Al4Ga2Se2C2O13's ML-estimated H_V is 11.4 GPa.
Ba(YS2)2 (Fd-3m)'s ML-estimated E_g is 3.0 eV.
Sr(HO)2's ML-estimated Young's modulus is 54 GPa.
Nb3GaGeTe4's ML-estimated thermal conductivity λ is 1.77 W/(m K).
MoAsP3O11's ML-estimated E_g is 2.7 eV.
KSr12Se4BiS10's ML-estimated E_g is 2.2 eV.
Cr2AlSe (space group P63/mmc)'s ML-estimated Young's modulus is 88 GPa.
Na2TiK2Se4's ML-estimated E_g is 2.5 eV.
SrHf0.1Ti0.9O3's ML-estimated static permittivity is 250.
VSF3's ML-estimated formation enthalpy is -2.45 eV/atom.
Sb3O8's ML-estimated formation enthalpy is -1.42 eV/atom.
Yb2C [R-3m]'s ML-estimated φ is 2.1 electron volts.
Ge6Cu4P2's ML-estimated E_g is 0.35 eV.
In0.16Ga0.84N's ML-estimated E_g is 2.7 eV.
Mg0.15Ga1.85O3's ML-estimated E_g is 5.2 eV.
Eu2ClF9's ML-estimated direct bandgap is 3.5 eV.